Within ML-r2SCAN+rVV10, B-H-Si-O glass (29 at.% H, 13 at.% Si and 9 at.% O, balance B, ρ = 2.177 g/cm³) (remark: a learned potential made the glass) is found to have a Young's modulus of elasticity of 154 GPa.
Within ML-r2SCAN+rVV10, C-Sc glass (36 at.% Sc, balance C, ρ = 2.632 g/cm³) (remark: a learned potential made the glass) is found to have a Young's modulus of elasticity of 218 GPa.
Within ML-r2SCAN+rVV10, Se-P-Ge glass (33 at.% P and 14 at.% Ge, balance Se) (remark: a learned potential made the glass) is found to have a Young's modulus of elasticity of 17 GPa.
Within ML-r2SCAN, glassy Fe-Co-B-Ge (25 at.% Co, 16 at.% B and 7 at.% Ge, balance Fe) (remark: a learned potential made the glass; the modulus is about 15% above a fully relaxed glass's) is found to have a Young's modulus of elasticity of 159 GPa.
Within ML-r2SCAN+rVV10, silicon scandium boron calcium oxide glass (Si0.58Sc0.18B0.12Ca0.12O1.73) (remark: a learned potential made the glass) is found to have a Young's modulus of elasticity of 67 GPa.
aluminum potassium calcium oxide glass (Al0.71K0.19Ca0.1O1.26) was studied in ML-r2SCAN+rVV10 (remark: a learned potential made the glass), where its Young's modulus of elasticity equals 84 GPa.
Within ML-r2SCAN+rVV10, Al27.7B17O31.5N23.8 glass (remark: a learned potential made the glass) is found to have a Young's modulus of elasticity of 156 GPa.
Within ML-r2SCAN+rVV10, Se-In-Ge-Si glass (27 at.% In, 20 at.% Ge and 9 at.% Si, balance Se) (remark: a learned potential made the glass) is found to have a Young's modulus of elasticity of 36 GPa.
amorphous Co32Fe28B34C6 was studied in ML-r2SCAN (remark: a learned potential made the glass; the modulus is about 15% above a fully relaxed glass's), where its Young's modulus of elasticity equals 218 GPa.
tin hafnium silicon phosphorus oxide glass (Sn0.43Hf0.31Si0.15P0.11O2.055) was studied in ML-r2SCAN+rVV10 (remark: a learned potential made the glass), where its Young's modulus of elasticity equals 104 GPa.
Within ML-r2SCAN+rVV10, Se-Ge-As-Sb glass (27 at.% Ge, 13 at.% As and 11 at.% Sb, balance Se) (remark: a learned potential made the glass) is found to have a Young's modulus of elasticity of 23 GPa.
Hf27.7Al12.4O31.7N28.2 glass was studied in ML-r2SCAN+rVV10 (remark: a learned potential made the glass), where its Young's modulus of elasticity equals 168 GPa.
Within ML-r2SCAN+rVV10, hafnium silicon tantalum oxide glass (Hf0.57Si0.23Ta0.2O2.1) (remark: a learned potential made the glass) is found to have a Young's modulus of elasticity of 110 GPa.
zirconium gallium hafnium oxide glass (Zr0.62Ga0.29Hf0.09O1.855) was studied in ML-r2SCAN+rVV10 (remark: a learned potential made the glass), where its Young's modulus of elasticity equals 134 GPa.
Within ML-r2SCAN+rVV10, lead tungsten tellurium oxide glass (Pb0.68W0.19Te0.13O1.51) (remark: a learned potential made the glass) is found to have a Young's modulus of elasticity of 30 GPa.
IGZO glass (In:Ga:Zn = 46:33:21) was studied in ML-r2SCAN+rVV10 (remark: a learned potential made the glass), where its Young's modulus of elasticity equals 106 GPa.
titanium niobium lanthanum oxide glass (Ti0.44Nb0.38La0.18O2.1) was studied in ML-r2SCAN+rVV10 (remark: a learned potential made the glass), where its Young's modulus of elasticity equals 93 GPa.
Within ML-r2SCAN+rVV10, (Al0.61Lu0.3Sc0.09)2O3 glass (remark: a learned potential made the glass) is found to have a Young's modulus of elasticity of 131 GPa.
zinc indium aluminum oxide glass (Zn0.4In0.36Al0.24O1.3) was studied in ML-r2SCAN+rVV10 (remark: a learned potential made the glass), where its Young's modulus of elasticity equals 105 GPa.
P-Sb-Te-Ge glass (15 at.% Sb, 8 at.% Te and 7 at.% Ge, balance P) was studied in ML-r2SCAN+rVV10 (remark: a learned potential made the glass), where its Young's modulus of elasticity equals 34 GPa.
amorphous Ti61La30Cr9 oxide was studied in ML-r2SCAN+rVV10 (remark: a learned potential made the glass), where its Young's modulus of elasticity equals 100 GPa.
Within ML-r2SCAN+rVV10, (La0.61Bi0.39)2O3 glass (remark: a learned potential made the glass) is found to have a Young's modulus of elasticity of 56 GPa.
Te-Ge-Se glass (41 at.% Ge and 15 at.% Se, balance Te) was studied in ML-r2SCAN+rVV10 (remark: a learned potential made the glass), where its Young's modulus of elasticity equals 24 GPa.
Within ML-r2SCAN+rVV10, amorphous Hf67Ti18Mg15 oxynitride with 65% N (remark: a learned potential made the glass) is found to have a Young's modulus of elasticity of 160 GPa.